The numbers that follow are not calculations or measurements: all are machine-learned estimates of what the specified method would give. Some random noise has been added.

The ML-predicted r²SCAN number for the relaxed work of separation of the TiN (001)/rock salt-structured MgO (110) junction incorporating a sheet density of 6.7e14 Si atoms per cm² (remark: not checked against measurements) is 0.83 J/m^2.
The work of separation that ML-predicted r2SCAN+rVV10 assigns to the In (101)/Hf-terminated aluminium diboride-structured HfB2 (0001) interface with N at a dose of 9.2e14 cm^-2 (remark: this method has passed no lab check, and failed one on pairs that react) is about 1.08 J/m^2.
For the V (110)/bixbyite-structured Y2O3 (110) junction incorporating 8.8 atoms of H per square nanometre (remark: this method failed a lab check: a work of adhesion's change between two substrates), we find the ML-predicted r2SCAN+rVV10 work of separation (relaxed, with the impurity staying on whichever surface gives the lower energy) to be 1.4 J/m^2.
Density functional theory with ML-predicted r2SCAN+rVV10 puts the relaxed separation work (lower of the values for leaving the impurity on the film or on the substrate) for Pd (111) on In2O3 (11-20) (corundum type) with 5.4e14 Mg atoms per square centimetre between them (remark: this method failed a lab check: a work of adhesion's change between two substrates) at 1.9 J/m^2.
Entry for the Rh (111)/cubic perovskite-structured KTaO3 (110) junction incorporating H at 8.9 atoms per nm² (remark: not checked against measurements): ML-predicted r²SCAN relaxed work of separation (cost per unit area of detaching the film, with the impurity on the more favourable face) = about 0.37 J/m^2.
